Source of all values: a machine-learned model estimating the named method's output, not calculations or measurements. Some random noise has been added.

In ML-estimated DFT-HSE06, the trapping energy (energy released when the neutral cluster binds one more neutral interstitial) associated with the complex formed when one palladium atom in an interstitial position joins the vacancy-centred B3V cluster in diamond cubic Si is about 3.7 eV.
According to ML-estimated DFT-HSE06, the association energy (neutral defects, > 0 is attractive) for the Au_Si-Na_i associate in diamond cubic silicon (Fd-3m) equals 1.32 eV.
The table lists the ML-estimated DFT-HSE06 association energy (energy cost of separating the pair) for neutral pair from neutral constituents for the Ti-F pair (Ti_Si–F_i) in 4H-SiC as about 2.00 eV.
According to ML-estimated DFT-r2SCAN, the bulk-to-interface segregation energy for the tellurium-on-Ge substitution at the boundary between Ge(001) and a film of a-Lu2O3 (remark: an idealized interface; a learned potential made the glass) equals -0.2 eV.
Question: For the Hf_i-Sn_Ge associate in zinc-blende GeSi (ordered alloy), what is the complex binding energy (positive = bound) for neutral defects in ML-estimated DFT-HSE06? Answer: 0.5 eV.
Here the segregation energy (dopant energy at the best interface site minus that inside the semiconductor) for the silver interstitial at the plane of contact between HfZn2 and Si(110) (remark: an idealized interface) is given by ML-estimated DFT-r2SCAN as -2.9 eV.
ML-estimated DFT-r2SCAN | molybdenum at an interstitial site at the Pd (fcc)/SiGe(110) interface (remark: an idealized interface) | interface segregation energy (lowest-energy interface site minus semiconductor bulk site) | about -2.0 eV
For a system consisting of a Re_Al-Zr_i pair in AlAs, the ML-estimated DFT-HSE06 pair binding energy (energy released on pairing) for neutral defects is about 2.1 eV.
The ML-estimated DFT-HSE06 value of the binding energy (positive if they attract) (between neutral defects) for a complex of a Ru interstitial defect and Mg on the Ga site in wurtzite gallium mononitride is 3.37 eV.
The ML-estimated DFT-r2SCAN interfacial work of separation (both surfaces relaxed, impurity retained by the one that binds it more strongly) for a film of W(110) on SiO2(101) (α-cristobalite structure) with sulfur at a coverage of 0.73 ML at the interface (remark: not checked against measurements) is 0.2 J/m^2.
ML-estimated DFT-HSE06 E_bind for neutral pair from neutral constituents (positive means attraction) for Sb on O's site next to Y on Mg's site in MgO (Fm-3m): 4.4 eV.
Within the ML-estimated DFT-HSE06 approximation, the binding energy for neutral defects (positive means attraction) for the Hf-Na pair (Hf_{i}–Na_{Zn}) in OZn takes the value 4.2 eV.
The binding energy (neutral defects, positive = bound) that ML-estimated DFT-HSE06 assigns to silicon-site antimony complexed with a missing germanium atom in zinc-blende Si0.5Ge0.5 (ordered alloy) is 2.00 eV.
Q: What is the ML-estimated r²SCAN+rVV10 film-substrate work of separation (including relaxation, with the impurity remaining on the surface where it is more stable) for Cd(0001)/B-terminated Mo2B(001) (CuAl2 type) with boron at a dose of 9.0e14 cm^-2 between film and substrate (remark: this method has passed no lab check, and failed one on pairs that react)? A: 1.4 J/m^2.
The pairing energy (positive if bound) for neutral pair from neutral constituents obtained with ML-estimated DFT-HSE06 for gold substituting for nitrogen paired with boron substituting for silicon in sinoite (disilicon dinitride oxide) is 3.0 eV.
Here the complex binding energy (neutral pair from neutral constituents, energy cost of separating the pair) for a nitrogen dopant on an oxygen site next to an interstitial silver atom in tetragonal TiSrO3 is given by ML-estimated DFT-HSE06 as 2.86 eV.
